Properties predicted by machine learning for real and hypothetical materials (not calculations)

At the ML-r2SCAN+rVV10 level, melt-quenched amorphous As23N77 (remark: a learned potential made the glass) shows a formation energy of -0.12 eV/atom.
According to ML-HSE06, a neutral vacant sulfur site in monoclinic ordered Na4Mo0.5W0.5Se4S (P21, monoclinic) (S-rich limit) has a formation energy of 2.48 eV.
According to ML-r²SCAN, Ni3Co2O6 (C2/m) has an electronic permittivity of 6.71.
According to ML-r²SCAN, rhombohedral ZnMg2Te3 (R-3m, rhombohedral) has an electron effective mass of 0.28 electron masses.
At the ML-HSE06 level, Ce on Cd's site in Cd2ZnTe2Se (Cmc21) (remark: further charges may be stable) shows a transition level above valence band (0/-1) of 2.07 eV.
According to ML-r²SCAN, amorphous Si94As6 oxynitride with 18% N (remark: a learned potential made the glass) has a formation energy of -2.47 eV/atom.
At the ML-r²SCAN level, rhombohedral Bi8Y7GdCa16O48 (R-3, rhombohedral) shows a shear modulus of 57 GPa.
At the ML-r2SCAN+D4 level, monoclinic BiLaOSe2(001) (P21/m, monoclinic) shows an ionization energy of 5.52 eV.
According to ML-r²SCAN, orthorhombic InSrBa3As2O9 (Pmm2, orthorhombic) has a predicted band gap of 0.00 eV.
At the ML-r²SCAN level, Cr2NiPd2 (I4/mmm) shows a bulk modulus of 153 GPa.
At the ML-r²SCAN level, cubic Cu3Er3Sb4(310) (I-43d, cubic) shows a surface energy of 1.14 J/m².
At the ML-r²SCAN level, a largely disordered Tc/a-ZrO2 stack (remark: a learned potential made the glass; this method failed a lab check) shows an effective work function of 4.23 eV.
At the ML-r²SCAN level, Sr2Mg(BO3)2 (C2/m) shows a static dielectric constant of 10.2.
At the ML-r²SCAN level, orthorhombic Ag3AuCa2 (Fmmm, orthorhombic) shows a predicted band gap of 0.00 eV.
At the ML-r²SCAN level, rhombohedral BiPd6Ba2As (R-3m, rhombohedral) shows a plasma frequency of 2.61 eV.
At the ML-HSE06 level, a substitutional indium impurity at the cadmium site in cubic ordered Cd0.75Zn0.25S (P-43m, cubic) (remark: further charges may be stable) shows a transition level above valence band (+1/0) of 2.33 eV.